Values estimated by a neural network for known or invented materials (not simulated directly)

ML-DFT (r2SCAN) predicts that SrSc2HfS6 (space group R3) has an electron effective mass m* of 1.89 mₑ. ML-r2SCAN+rVV10 predicts that Na15Cu3Se4I8 (space group C2221) has an electron effective mass m* of 0.36 mₑ. ML-DFT (r2SCAN) predicts that MnNpF6 (space group Fm-3m) has an electron effective mass m* of 17.1 mₑ. ML-DFT (r2SCAN) gives MgNb2O21Ta6 (space group C2/m) an electron effective mass m* of 0.94 mₑ. ML-DFT (r2SCAN) gives Ca2CeMg2N4 (space group C2/m) an electron effective mass m* of 8.8 mₑ. ML-r2SCAN+U gives NiZr2O5 (space group Cmcm) an electron effective mass m* of 4.4 mₑ. ML-r2SCAN+rVV10 predicts that Hg(NO4)2·6H2O (space group P-3m1) has an electron effective mass m* of 2.31 mₑ. ML-DFT (r2SCAN) gives I3In2O20P5Pb6 (space group P21/c) an electron effective mass m* of 1.00 mₑ. ML-DFT (r2SCAN) predicts that Rb2Rh2NpS6 (space group C2/m) has an electron effective mass m* of 1.73 mₑ. ML-r2SCAN+rVV10 predicts that Br9In4K5 (space group C2/c) has an electron effective mass m* of 0.72 mₑ. ML-r2SCAN+rVV10 gives Li5PaS5 (space group C2/m) an electron effective mass m* of 12.2 mₑ. ML-DFT (r2SCAN) predicts that Cl2H12Sr7 (space group P-6) has an electron effective mass m* of 2.8 mₑ. ML-r2SCAN+rVV10 predicts that AlH2Te2Y (space group P-4m2) has an electron effective mass m* of 0.39 mₑ. ML-r2SCAN+U predicts that CrFeAg2F8 (space group P21/c) has an electron effective mass m* of 23.1 mₑ. ML-DFT (r2SCAN) predicts that Mg2SnO4 (space group P-3m1) has an electron effective mass m* of 0.36 mₑ. ML-r2SCAN+rVV10 predicts that EuNa4Se6Si2 (space group C2) has an electron effective mass m* of 0.65 mₑ. ML-r2SCAN+rVV10 predicts that AcCs2NpSe4 (space group P2/m) has an electron effective mass m* of 0.51 mₑ. ML-r2SCAN+rVV10 gives Cs2PrSe4U (space group P-1) an electron effective mass m* of 0.48 mₑ. ML-r2SCAN+rVV10 gives CdCl4Eu (space group C2) an electron effective mass m* of 0.50 mₑ. ML-DFT (r2SCAN) gives BCsSe2 (space group R-3m) an electron effective mass m* of 1.38 mₑ. ML-r2SCAN+rVV10, without spin-orbit coupling, over all directions gives CaClS2Sb (space group Pnma) an electron effective mass m* of 0.50 mₑ. ML-DFT (r2SCAN) gives B2Ga4O21Sm8 (space group P2/m) an electron effective mass m* of 0.61 mₑ. ML-DFT (r2SCAN) gives GeLi2O7TaY (space group P21) an electron effective mass m* of 1.86 mₑ. ML-r2SCAN+rVV10 gives HgIn2Te4 (space group I-42m) an electron effective mass m* of 0.098 mₑ.